Estimated by a model fitted to DFT

compound; symmetry; case; method; remark; result
TiO2; -; interstitial F atoms, q = -1, rutile; surrogate HSE06; -; migration energy 0.58 eV
rhombohedral LaAlO3; -; Cd occupying one La site as a nearest neighbour of a single Sb atom replacing La; ML-HSE06; shallow levels aren't counted; location of ε(+2/+1) above the valence band edge 0.33 eV
bulk hexagonal BN; -; complex of potassium at a boron site and silicon in place of one boron atom; ML-estimated HSE06; shallow levels aren't counted; distance of the +1/0 level below the conduction band 3.92 eV
CuAu-I ordered InGaAs2; P-4m2; complex of C replacing an As atom and substitutional C on the As sublattice, an ordered alloy; ML-estimated HSE06; -; neutral complex dissociation energy -0.48 eV